Estimated by a model fitted to DFT

{"formula": "ordered Hf0.5Zr0.5O2", "sg": "Pc", "case": "barium–copper complex (Ba_Hf–Cu_Zr), an ordered alloy", "xc": "ML-predicted HSE06", "remark": "shallow levels aren't counted", "trap level Et − Ev (4-/5-) [eV]": 3.47}
{"formula": "alpha-Al2O3", "sg": "R-3c", "case": "germanium–niobium complex (Ge_Al–Nb_Al)", "xc": "ML-predicted HSE06", "remark": "shallow levels aren't counted", "trap level Et − Ev (3-/4-) [eV]": 8.07}
{"formula": "monoclinic HfO2", "sg": "P2_1/c", "case": "selenium–tungsten complex (Se_O–W_Hf)", "xc": "surrogate HSE06", "remark": "shallow levels aren't counted", "trap level Et − Ev (8+/6+) [eV]": 0.42}
{"formula": "β-Si3N4", "case": "sodium–scandium complex (Na_Si–Sc_Si)", "xc": "estimated HSE06", "remark": "shallow levels aren't counted", "trap level Et − Ev (3-/4-) [eV]": 3.33}
{"formula": "zinc-blende GaAs", "sg": "F-43m", "case": "Se on As's site next to interstitial Li", "xc": "estimated HSE06", "remark": "shallow levels aren't counted", "trap level Et − Ev (2+/0) [eV]": 1.2}
{"formula": "sphalerite (ZnS)", "case": "zirconium–vacancy complex (Zr_Zn–V_Zn)", "xc": "surrogate HSE06", "remark": "shallow levels aren't counted", "trap level Et − Ev (2+/0) [eV]": 0.25}
{"formula": "bixbyite In2O3", "case": "tin–chromium complex (Sn_In–Cr_i)", "xc": "ML-predicted HSE06", "remark": "shallow levels aren't counted", "trap level Et − Ev (2+/+) [eV]": 2.11}
{"formula": "alpha-quartz SiO2", "sg": "P3_221", "case": "arsenic–niobium complex (As_Si–Nb_Si)", "xc": "ML-HSE06", "remark": "shallow levels aren't counted", "trap level Et − Ev (2+/0) [eV]": 2.9}
{"formula": "2H-AlN", "case": "vacancy–beryllium complex (V_N–Be_i)", "xc": "ML-predicted HSE06", "remark": "shallow levels aren't counted", "trap level Et − Ev (+/0) [eV]": 3.98}
{"formula": "2H-WSe2", "sg": "P63/mmc", "case": "Te on Se's site next to interstitial Mn", "xc": "ML-predicted HSE06", "remark": "shallow levels aren't counted", "trap level Et − Ev (3+/2+) [eV]": 0.19}
{"formula": "m-ZrO2", "case": "indium–scandium complex (In_Zr–Sc_Zr)", "xc": "ML-estimated HSE06", "remark": "shallow levels aren't counted", "trap level Et − Ev (0/2-) [eV]": 1.17}
{"formula": "diamond cubic Si", "sg": "Fd-3m", "case": "interstitial Fe next to interstitial Si", "xc": "surrogate HSE06", "remark": "shallow levels aren't counted", "acceptor ionization energy (0/-) [eV]": 1.1}